Approximate values: calculated results with some random noise added.

Checked the approximate DFT-HSE06 ΔE_m ([0 0 1] direction) for Zn diffusing interstitially in zircon-type hafnium silicate (No. 141, neutral charge state) and got 0.42 eV.
For a system consisting of the β-Al₁.₂₅Ga₀.₇₅O₃/β-AlIn₀.₂₅Ga₀.₇₅O₃ interface grown on β-AlIn₀.₂₅Ga₀.₇₅O₃(−201), the approximate dielectric-dependent hybrid + SOC CBM of the second layer relative to the first layer is about -0.24 eV.
The approximate DFT-r2SCAN number for the VBM of Si₀.₅Ge₀.₅ relative to Si of the heterojunction formed by Si₀.₅Ge₀.₅ on (001)-oriented Si (remark: the alloy is an ordered stand-in) is 0.22 eV.
For a system consisting of the Si₀.₅Ge₀.₅/amorphous Ti₀.₅₀(Si,Ge)0.50 interface (sample 12) with As in place of Si at site 2 of layer 3 (neighboring atoms: 2 Ge and 2 Si), the approximate HSE06 (VASP, unrelaxed) change in electron Schottky barrier height is -1.00 eV.
For Mg in hcp Co at 800 K, the approximate DFT-r2SCAN ΔG_seg (bulk → GB) is -0.4 eV.
Property: metastable (2+/+) charge transition level below the CBM; system: Hf-site W next to O-site C in ordered Hf₀.₅Zr₀.₅O₂ (No. 7, an ordered alloy); approximate DFT-HSE06 value: 2.86 eV.
According to approximate DFT-HSE06, the metastable (−/2−) charge transition level below the CBM for Ga-site Li next to Ga-site Ca in wurtzite gallium nitride equals 2.6 eV.
Going by approximate HSE06 + SOC, the VBM of the first layer relative to the second layer for the AlAs₀.₉₃₇₅P₀.₀₆₂₅/In₀.₁₂₅Al₀.₈₇₅As interface grown on GaAs(001) should be about -0.1 eV.
Next is the GaAs₀.₅P₀.₅/GaP interface grown on GaP(110), where approximate HSE06 + SOC puts the VBM of the first layer relative to the second layer at about 0.3 eV.
For the segregation energy per defect of the Σ13(510) GB of Mo (one V_Mo each at the loosely and tightly packed sites), approximate r2SCAN (VASP, on a learned potential's structure, cutoff ev: 450, mesh ang: 32, semicore: True) yields -2.77 eV.
Approximate DFT-HSE06 interface segregation energy with respect to a bulk-like site in GaAs for the C-for-As or C-for-P substitution at the heterointerface of In₀.₅Ga₀.₅P on (001)-oriented GaAs (1.56×10¹⁴ per cm²): 0.00 eV.
For the (+/0) charge transition level above the VBM of a missing Si atom in 4H-silicon carbide (remark: v_Si(+1) can rearrange into a lower defect; v_Si can rearrange into a lower defect; at or just beyond a band edge in HSE06), approximate DFT-HSE06 yields about -0.07 eV.
For the ideal work of separation of the Mo-ended MoB₂(0001)/W(110) interface (remark: this method failed its lab check), approximate r2SCAN+rVV10 yields 6.17 J m⁻².
At the approximate r2SCAN with HSE06 band edges level, the n-SBH for a Rh contact on Si(110) is about 0.88 eV.
For Ga-site Be next to Ga-site Al in wurtzite gallium nitride, approximate DFT-HSE06 gives the (0/−) charge transition level above the VBM as about 0.06 eV.
